Predictions of a model fitted to DFT for known or invented materials

crystal & symmetry & system & theory & remark & result \\
\hline
Si0.71Y0.29O1.693N0.108 glass & - & - & ML-r2SCAN with HSE06's shift & a learned potential made the glass; this method failed a lab check & estimated band gap energy by the Tauc method 5.96 eV \\
triclinic Ta6PdLa8TeO32 & P1, #1 & - & ML-GW (G₀W₀@r2SCAN) & - & estimated electronic band gap 2.91 eV \\
Cd0.4375Mg0.5625S0.25Se0.75/InAs heterostructure grown on InP(001) & - & - & ML-HSE06 with spin–orbit coupling & this method failed a lab check & CBO (InAs relative to Cd0.4375Mg0.5625S0.25Se0.75) -0.73 eV \\
ZnSiO3 & P21 & (103) surface & ML-r²SCAN & - & VBM depth below vacuum 7.44 eV \\
triclinic C18H12N6(211) surface & P-1, #2 & from the bulk band edges & ML-HSE & - & VBM depth below vacuum 6.59 eV \\
monoclinic Hf8C3N2(001) surface & C2/m, #12 & - & ML-r²SCAN & - & surface energy per unit area 2.28 J/m2 \\
orthorhombic Ga2Cd28Zn8Se35S4 & Cmcm, #63 & - & ML-r2SCANh & - & static εr 9.6 \\
AlGaP (Al content 31.25%)/AlGaP (Al content 18.75%) heterostructure grown on GaP(001) & - & - & ML-HSE06 with spin–orbit coupling & this method failed a lab check & CBO (Al0.1875Ga0.8125P relative to Al0.3125Ga0.6875P) 0.08 eV \\